Surrogate-model predictions

I4/mmm HfH2(101) on P212121 BaGeO3(001) by ML-predicted r²SCAN+rVV10 (remark: this method failed a lab check: work of separation) → ideal work of separation (W_sep) 0.95 J/m2
hexagonal LaGa₂(0001)/hexagonal SrPd₅(0001) junction by ML-predicted r²SCAN+rVV10 → ideal work of separation (W_sep) 3.91 J/m2
hexagonal LaGa₂(101̄1)/TaN(112̄0) [P6̄2m] junction by ML-predicted r²SCAN+rVV10 → ideal work of separation (W_sep) 2.02 J/m2
cubic CoSi₂(110)/orthorhombic Na₂PtO₂(011) junction by ML-predicted r²SCAN+rVV10 (remark: this method failed a lab check: work of separation) → ideal work of separation (W_sep) 0.8 J/m2
P42/mnm MgF2(100) on Pm-3m Ca3PN(100) by ML-predicted r²SCAN+rVV10 → ideal work of separation (W_sep) 0.95 J/m2
P63/mmc Zn(0001) on Pm-3m CsPbF3(100) by ML-predicted r²SCAN+rVV10 (remark: this method failed a lab check: work of separation) → ideal work of separation (W_sep) 0.38 J/m2
hexagonal VP(101̄0)/hexagonal TaB₂(0001) junction by ML-predicted r²SCAN+rVV10 → ideal work of separation (W_sep) 3.88 J/m2
Im-3m Ta(100) on P21/m TaSe3(10-1) by ML-predicted r²SCAN+rVV10 → ideal work of separation (W_sep) 2.62 J/m2